Estimated by a model fitted to DFT

crystal	space group	system	functional	remark	result
orthorhombic NiSi	Pnma, No. 62	barium–vacancy pair moving on the silicon sublattice	ML-estimated DFT-r2SCAN	-	migration barrier 2.25 eV
wurtzite GaN	P63mc	Cl on N's site next to interstitial vanadium (V, which isn't a vacancy)	ML-predicted DFT-HSE06	shallow levels aren't counted	transition level below conduction band (+5/+4) 2.56 eV
HfZrO4	Pc	In on Hf's site next to La on Zr's site, an ordered alloy	ML-predicted DFT-HSE06	-	binding energy (positive if they attract) (In_Hf(-1) + La_Zr(-1) → In_Hf–La_Zr(-2)) -0.08 eV
monoclinic ZrO$_2$	-	fluorine-iron pair (F$_{\mathrm{O}}$–Fe$_{\mathrm{Zr}}$)	ML-DFT-HSE06	-	binding energy (positive if they attract) (between neutral defects) 4.24 eV
Si-I	-	copper-indium pair (Cu$_{\mathrm{Si}}$–In$_{\mathrm{Si}}$)	estimated DFT-HSE06	shallow levels aren't counted	transition level above valence band (+1/0) 0.01 eV
2H-MoS2	P63/mmc	Si on Mo's site next to interstitial Co	estimated DFT-HSE06	shallow levels aren't counted	transition level above valence band (0/-1) 0.29 eV
monoclinic HfO$_2$	P2$_1$/c, No. 14	indium-sodium pair (In$_{\mathrm{Hf}}$–Na$_{\mathrm{Hf}}$)	ML-predicted DFT-HSE06	shallow levels aren't counted	transition level above valence band (-1/-2) 1.22 eV
rutile GeO2	P42/mnm	Nb on Ge's site next to interstitial H	ML-predicted DFT-HSE06	shallow levels aren't counted	transition level above valence band (+2/0) 3.55 eV
tetragonal SrTiO$_3$	-	germanium-selenium pair (Ge$_{\mathrm{Ti}}$–Se$_{\mathrm{O}}$)	surrogate DFT-HSE06	shallow levels aren't counted	transition level above valence band (+4/+2) 0.91 eV
β-Si$_3$N$_4$	-	niobium-oxygen pair (Nb$_{\mathrm{Si}}$–O$_{\mathrm{i}}$)	ML-DFT-HSE06	-	binding energy (positive if they attract) (Fermi level at the valence band's top) 0.68 eV
CaF2	Fm-3m	Zr migration by the interstitial mechanism, fluorite-type, charge +2	surrogate DFT-r2SCAN	-	migration barrier 1.89 eV
4H-SiC	P63mc	Bi on C's site next to In on C's site	surrogate DFT-HSE06	shallow levels aren't counted	transition level above valence band (+2/+1) 0.85 eV
α-Al2O3	R-3c	Li on Al's site next to Mg on Al's site	estimated DFT-HSE06	shallow levels aren't counted	transition level above valence band (+2/+1) 0.1 eV
α-SnO	P4/nmm	Al on Sn's site next to Mo on Sn's site	ML-DFT-HSE06	shallow levels aren't counted	transition level above valence band (+1/0) 0.6 eV
CdTe	F-43m	Ru migration by the interstitial mechanism, zinc-blende, charge +1	ML-predicted DFT-r2SCAN	-	migration barrier 0.74 eV
C	Fd-3m	Cl migration by the vacancy mechanism, diamond-cubic, on C's site, paired with a vacancy of C, charge +1	surrogate DFT-r2SCAN	-	migration barrier 6.92 eV
periclase (MgO)	-	aluminum-selenium pair (Al$_{\mathrm{Mg}}$–Se$_{\mathrm{O}}$)	ML-estimated DFT-HSE06	-	binding energy (positive if they attract) (Al_Mg(+1) + Se_O(+2) → Al_Mg–Se_O(+3)) -0.59 eV
rutile TiO$_2$	-	carbon-oxygen pair (C$_{\mathrm{O}}$–O$_{\mathrm{i}}$)	surrogate DFT-HSE06	-	binding energy (positive if they attract) (C_O(+6) + O_i(-2) → C_O–O_i(+4)) 1.67 eV
c-BN	-	yttrium-nickel pair (Y$_{\mathrm{B}}$–Ni$_{\mathrm{i}}$)	ML-DFT-HSE06	shallow levels aren't counted	transition level above valence band (+1/0) 3.18 eV
sphalerite ZnSe	-	carbon-hafnium pair (C$_{\mathrm{Se}}$–Hf$_{\mathrm{Zn}}$)	ML-estimated DFT-HSE06	-	binding energy (positive if they attract) (between neutral defects) 4.57 eV
alpha-quartz SiO2	P3221	Fe on Si's site next to N on O's site	ML-DFT-HSE06	shallow levels aren't counted	transition level above valence band (+2/+1) 0.53 eV
fcc Au	Fm$\bar{3}$m, No. 225	copper–vacancy pair moving on the gold sublattice	ML-DFT-r2SCAN	-	migration barrier 0.48 eV
zincblende InP	-	chlorine-nickel pair (Cl$_{\mathrm{P}}$–Ni$_{\mathrm{i}}$)	ML-estimated DFT-HSE06	-	binding energy (positive if they attract) (Cl_P(0) + Ni_i(0) → Cl_P–Ni_i(0)) 0.32 eV
zincblende GaSb	F$\bar{4}$3m, No. 216	tin–vacancy pair moving on the gallium sublattice, doubly positive	ML-estimated DFT-r2SCAN	-	migration barrier 1.87 eV